Read every value below as a machine-learned estimate of what the stated method would give, not as a calculation or measurement. Some random noise has been added.

Estimated dopant segregation energy (positive if the dopant prefers the semiconductor interior to every interface site) for one lithium atom in an interstitial position at the boundary between Si(110) and a film of Hf2Cu (remark: an idealized interface) (ML-estimated r²SCAN): -0.8 eV.
For interstitial silver at the Ge(001) face beneath a layer of Li (bcc) (remark: an idealized interface), ML-estimated r²SCAN gives the solute segregation energy (energy with the dopant at its preferred interface site less that with it in the semiconductor) as -1.4 eV.
Density functional theory with ML-estimated r²SCAN puts the bulk-to-interface transfer energy (dopant energy at the best interface site minus that in the semiconductor) for the Mo3Si/Si(110) heterointerface hosting the Li_i defect (remark: an idealized interface) at about -0.32 eV.
The ML-estimated r²SCAN result for the segregation energy per atom (most stable interface position minus a position inside the semiconductor) of tin substituting for Si at the plane of contact between Y0.6B0.4O1.5 and Si(001) (remark: an idealized interface; a learned potential made the glass) is -0.35 eV.
ML-estimated r²SCAN energy of segregation (dopant at the optimal interface site minus dopant in the semiconductor) for an interface between Si0.6Ca0.4O1.16N0.29 and SiGe(001) containing the sulfur interstitial (remark: an idealized interface; a learned potential made the glass): -0.3 eV.
Within ML-estimated r²SCAN, the interfacial dopant segregation energy for Li (bcc) on Ge(111) with substitutional antimony at the interface (remark: an idealized interface) comes to -1.7 eV.
